# A fitted model's guesses for known or invented materials (not calculations)

ML-r²SCAN run on Ir (Fm-3m), dilute solid solution of zinc finished: E_sol relative to the pure solute element = -0.20 eV
ML-r²SCAN run on Rh (Fm-3m), dilute solid solution of tungsten finished: E_sol relative to the pure solute element = -1.14 eV
ML-r²SCAN run on bcc Cr, dilute solid solution of arsenic finished: E_sol relative to the pure solute element = 0.46 eV
ML-r²SCAN run on Re (P6_3/mmc), dilute solid solution of hafnium finished: E_sol relative to the pure solute element = 0.28 eV
ML-r²SCAN run on Fe (Pm-3n), dilute Ir solute finished: E_sol relative to the pure solute element = -0.34 eV
ML-r²SCAN run on body-centered tetragonal In, dilute solid solution of vanadium finished: E_sol relative to the pure solute element = 0.76 eV
ML-r²SCAN run on face-centered cubic Pt, dilute solid solution of rhodium finished: E_sol relative to the pure solute element = -0.20 eV